Q: What does ML-r2SCAN with HSE06 band edges give for Sb substituting for Ge in GeO6Si2 (C2/c) (in the growth environment that most promotes this defect) (remark: further charges may be stable)?
A: The defect formation energy with EF halfway between the VBM and CBM is 1.6 eV.

Q: What does ML-r²SCAN give for the (11-20) surface of Mg27PoS26 (P3m1)?
A: The surface energy γ is 0.6 J/m².

Q: What does ML-r²SCAN give for the I impurity in Ag at T = 550 K?
A: The grain-boundary segregation free energy ΔG_seg is -0.6 eV.

Q: What does ML-r²SCAN give for GaO6SnTa (R3) (temperature: 300)?
A: The mean κ_lat at 300 K with no phonon–isotope scattering (r2SCAN phonon BTE) is 10 W m⁻¹ K⁻¹.

Task: estimate the ML-HSE result for Bi2CrCuO6 (P1).
Answer: predicted band gap 1.7 eV

Task: estimate the ML-r²SCAN result for glassy barium zirconium niobium oxide (Ba0.65Zr0.18Nb0.17O1.435) (remark: a learned potential made the glass).
Answer: static dielectric constant 17

Q: What does ML-r²SCAN give for ordered NaTa0.125Nb0.875O3 (R3) (temperature: 300 K)?
A: The isotopically pure κph is 2.6 W m⁻¹ K⁻¹.

Q: What does ML-HSE06 with spin–orbit coupling give for the ZnCdSe (Zn content 37.5%)/In0.3125Al0.5625Ga0.125Sb heterojunction grown on InP(110) (remark: this method failed a lab check)?
A: The valence band offset Ev(Zn0.375Cd0.625Se) − Ev(In0.3125Al0.5625Ga0.125Sb) is -1.7 eV.

Task: estimate the ML-r2SCAN with HSE06 band edges result for a film of Ta5B6 on AlGaSb2(110) (remark: this method failed a lab check).
Answer: Schottky barrier to the conduction band 0.3 eV

Q: What does an ML model of the study of adsorption in HSE06 (starting from r2SCAN+rVV10's structures) give for the (001) surface of LaMn31Si8P12 (Pm)?
A: The E_ads of CO (HSE06) is -1.8 eV.

Task: estimate the ML-r²SCAN result for Ga3Ge4MgSr2 (P-4m2).
Answer: formation energy per atom -0.4 eV/atom

Q: What does ML-r2SCAN+rVV10 give for cubic calcium selenide (100) deposited on rhombohedral Ba3As2O8(0001) (remark: this method failed a lab check)?
A: The work of interfacial separation is 0.4 J/m².

Q: What does ML-r2SCAN+rVV10 give for melt-quenched amorphous Hf-Fe-C (24 at.% Fe and 13 at.% C, balance Hf, 2.555 g/cc) (remark: a learned potential made the glass)?
A: The energy of formation is 0.0 eV/atom.

Q: What does ML-r²SCAN give for Pd2MnSc (Fm-3m) (remark: without LO-TO splitting)?
A: The highest phonon wavenumber at q = 0 (without LO–TO splitting) is 224 cm⁻¹.

Q: What does ML-r2SCAN+rVV10 give for amorphous Sn56Zn29Ga15 oxide (remark: a learned potential made the glass)?
A: The Young modulus is 121 GPa.

Task: estimate the ML-GGA-PBEsol result for the (105) surface of ScMo2Th2N6 (I4/mmm).
Answer: WF 3.4 eV

Q: What does ML-PBEsol with spin–orbit coupling give for GaRhSc (P-62m)?
A: The electrical resistivity at 300 K is 77 μΩ cm.

Task: estimate the ML-r²SCAN result for C24H40O6 (P-1) (temperature: 300 K).
Answer: isotopically pure κph 1.4 W m⁻¹ K⁻¹

Task: estimate the ML-PBEsol+U result for O5TcV (P4/n) (remark: without LO-TO splitting).
Answer: highest phonon wavenumber at q = 0 (without LO–TO splitting) 955 cm⁻¹

Q: What does an ML model of a dielectric-dependent hybrid with spin–orbit coupling give for the β-Al0.5In0.25Ga1.25O3/β-Al1.25In0.25Ga0.5O3 heterojunction grown on β-AlGaO3(001) (remark: this method failed a lab check)?
A: The valence band offset Ev(β-Al0.5In0.25Ga1.25O3) − Ev(β-Al1.25In0.25Ga0.5O3) is 0.3 eV.

Task: estimate the ML-r2SCAN+rVV10 result for the tantalum monoboride (101)/CuPd(110) interface (remark: this method failed a lab check).
Answer: work of separation (WoS) 3.9 J/m²

Task: estimate the ML-r²SCAN result for amorphous In40Al31Sn18Ga11 oxide (remark: a learned potential made the glass).
Answer: static dielectric constant 13

Q: What does ML-r²SCAN give for Sr4HfRu3O12 (Pm) (remark: without LO-TO splitting)?
A: The highest phonon wavenumber at q = 0 (without LO–TO splitting) is 734 cm⁻¹.

Task: estimate the ML-r2SCAN+rVV10 result for the cadmium fluoride (111)/osmium(0001) interface (remark: this method failed a lab check).
Answer: work of separation (WoS) 1.0 J/m²